ML-r²SCAN gives the (001) surface of Be4ZrN4 (Cmcm) an ionisation energy of 4.90 eV.

ML-r²SCAN predicts that BaHoAgSe3 (Cmcm) has a valence-band hole effective mass of 0.64 m_e.

ML-r²SCAN predicts that GdPdSb2 (Cmcm) has a formation energy from the elements of -0.82 eV per atom.

ML-r²SCAN gives BaAgPO4 (P21/c) an electron effective mass of 0.57 m_e.

an ML model of the study of a defect (r2SCAN+rVV10, against HSE06's band edges) gives the point defect H(i) in Ga2BiP (I-42d) (remark: further charges may be stable) a defect formation enthalpy at mid-gap EF under the growth conditions most favourable to the defect of 1.72 eV.

ML-r2SCANh predicts that K3La15CuAg2S28N (P-4) has a formation energy from the elements of -2.01 eV per atom.

ML-r2SCAN+rVV10 predicts that amorphous Ta50Ti28Nb22 oxide (remark: a learned potential made the glass) has a density of 5.97 g/cm³.

ML-r2SCAN+rVV10 gives Ir(001) on a Ta-terminated Ta2AlC(0001) (211 MAX type) substrate (remark: this method failed a lab check) a reversible work per unit area to separate the interface into two free surfaces of 6.59 J m⁻².